Rough figures, taken from calculations and perturbed at random.

The entry for a Cu3TaSe4(110) (P-43m)/InSb(110) (F-43m) heterostructure records the approximate r²SCAN+rVV10 with HSE06 band edges valence band offset of the film with respect to the substrate as -1.11 eV.
As for a Ca2GeO4(101) (Pnma)/ZrSiO4(100) (I41/amd) heterostructure, the valence band offset of the film with respect to the substrate with approximate r²SCAN+rVV10 with HSE06 band edges comes out at about 0.50 eV.
With the approximate r²SCAN+rVV10 with HSE06 band edges functional, the valence band offset of the film with respect to the substrate for a ZnS(110) (F-43m)/GaN(110) (F-43m) heterostructure works out to about 0.3 eV.
Entry for a MgO(100) (Fm-3m)/CuAlS2(110) (I-42d) heterostructure: approximate r²SCAN+rVV10 with HSE06 band edges valence band offset of the film with respect to the substrate = -0.99 eV.
Next is a ZnS(110) (F-43m)/KAuO2(011) (Pmmm) heterostructure, where approximate r²SCAN+rVV10 with HSE06 band edges puts the valence band offset of the film with respect to the substrate at -0.12 eV.
The approximate r²SCAN+rVV10 with HSE06 band edges value of the valence band offset of the film with respect to the substrate for an YVO4(110) (I41/amd)/ZnRh2O4(111) (Fd-3m) heterostructure is about -2.60 eV.
Next is a MoTe2(0001) (P63/mmc)/PbSe(100) (Fm-3m) heterostructure, where approximate r²SCAN+rVV10 with HSE06 band edges puts the valence band offset of the film with respect to the substrate at -0.31 eV.
Our approximate r²SCAN+rVV10 with HSE06 band edges estimate of the valence band offset of the film with respect to the substrate for a CaTe(100) (Fm-3m)/ZrO2(100) (Pca21) heterostructure is about 3.34 eV.
The approximate r²SCAN+rVV10 with HSE06 band edges value of the valence band offset of the film with respect to the substrate for Pa-3 PtAs2(100) on R-3m RbSmO2(0001) (remark: 4f levels left out) is -0.27 eV.
For the valence band offset of the film with respect to the substrate for an InSe(0001) (R3m)/SiO2(001) (I-42d) heterostructure, the approximate r²SCAN+rVV10 with HSE06 band edges value is 4.0 eV.
The valence band offset of the film with respect to the substrate obtained with approximate r²SCAN+rVV10 with HSE06 band edges for a ScAlN2(110) (Pmc21) [wurtzite (10-10)]/CoF2(110) (P42/mnm) heterostructure is about 1.56 eV.
With approximate r²SCAN+rVV10 with HSE06 band edges, the valence band offset of the film with respect to the substrate for R-3m KPrS2(0001) on I4/mmm Bi2O2Te(112) (remark: 4f levels left out) is about -0.17 eV.
If you need the valence band offset of the film with respect to the substrate for a C(111) (Fd-3m)/BN(0001) (P63/mmc) heterostructure, approximate r²SCAN+rVV10 with HSE06 band edges gives about -1.4 eV.
With the approximate r²SCAN+rVV10 with HSE06 band edges functional, the valence band offset of the film with respect to the substrate for Pm-3m CsHgF3(110) on F-43m GaN(110) works out to -2.1 eV.
